These notes report only estimates from a machine-learned model of what the named methods would give, not calculations or measurements. Some random noise has been added.

The ML-estimated hybrid DFT (HSE06) complex binding energy for neutral pair from neutral constituents (> 0 is attractive) for Mn_Si–Sc_Ge in zinc-blende Si0.5Ge0.5 (#216, ordered alloy structure) is about 1.9 eV.
With the ML-estimated hybrid DFT (HSE06) functional, the association energy (positive = bound) for neutral defects for the scandium–zinc complex (Sc_{Si}–Zn_{i}) in zinc-blende Si0.5Ge0.5 (F-43m, long-range-ordered alloy) works out to about 3.25 eV.
With ML-estimated hybrid DFT (HSE06), the binding energy for neutral defects (isolated defects minus complex) for the Mo_Si–Ni_i complex in diamond cubic silicon (Fd-3m) is 1.3 eV.
The value we adopt for the ML-estimated hybrid DFT (HSE06) binding energy Eb for neutral defects (positive means attraction) of B on Ge's site next to N on Ge's site in diamond-cubic Ge (Fd-3m) is 0.29 eV.
Within ML-estimated hybrid DFT (HSE06), the complex binding energy (neutral defects, positive means attraction) for a complex of Ni on the Si site and H on the Si site in zinc-blende SiGe (an ordered alloy) comes to 0.7 eV.
The ML-estimated hybrid DFT (HSE06) prediction for the total binding energy of a dopant-vacancy complex of composition Sn3SbV in diamond cubic Si (remark: all defects neutral) is 4.1 eV.
Note on a vacancy with four Te on neighbouring lattice sites in diamond cubic Si (Fd-3m) with the H_i defect attached (remark: all defects neutral): stepwise interstitial binding energy with ML-estimated hybrid DFT (HSE06) is 0.3 eV.
The ML-estimated hybrid DFT (HSE06) functional places the E_bind (neutral pair from neutral constituents, positive means attraction) for the N_{i}-Sn_{Si} associate in zinc-blende Si0.5Ge0.5 (F-43m, ordered mixed crystal) at about 0.11 eV.
Next is Ag on Ge's site next to interstitial vanadium in zinc-blende SiGe (F-43m, an ordered alloy), where ML-estimated hybrid DFT (HSE06) puts the binding energy (positive if they attract) (between neutral defects) at 1.73 eV.
If ML-estimated hybrid DFT (HSE06) is used for a Cd atom occupying a Ge lattice site neighboring a Nb atom occupying a Si lattice site (CdGe–NbSi) in zinc-blende SiGe (an ordered alloy), the resulting E_b for neutral defects (energy cost of separating the pair) is 0.8 eV.
